## amorphous 66.3SnO2·25MgO·8.7In2O3
ML-r2SCAN+rVV10 results
remark: a learned potential made the glass
formation energy: -1.97 eV/atom

## CdZn2As2 (P42/nmc), (001) surface
ML-r²SCAN results
surface energy: 0.44 J/m2

## amorphous 47.5ZnO·32SnO2·10.5In2O3·9.9ZrO2
ML-r2SCAN+rVV10 results
remark: a learned potential made the glass
formation energy: -1.90 eV/atom

## SrMgO2 (P4/mmm), interstitial H
an ML model of the study of a defect (r2SCAN+rVV10, against HSE06's band edges) results
remark: further charges may be stable
defect's formation energy in mid-gap, under the growth that favours it: 0.57 eV

## Ag2MgZrO4 (P2/m)
ML-r²SCAN results
formation energy: -2.19 eV/atom

## a-SiO2/(Ti,Pa)Ox/a-HfO2 (Ti:Pa = 75:25 in the interlayer)
ML-r²SCAN results
remark: a learned potential made the glass; this method failed a lab check; the HfO2 is largely crystalline
threshold shift: -0.118 V

## tantalum selenide (TaSe) (Fm-3m)
ML-r²SCAN results
resistivity at 300 K: 41.8 μΩ cm

## C8H23Cl2P3V (Cc)
ML-r2SCAN+rVV10 results
electron effective mass: 19.9 m_e